Machine-learning estimates, not calculations

| compound | theory | work of separation W_sep [J/m^2] |
|---|---|---|
| CaCu5-type YCo5 (11-21)/tetragonal VNi3 (101) interface | ML-r²SCAN+rVV10 | 4.64 |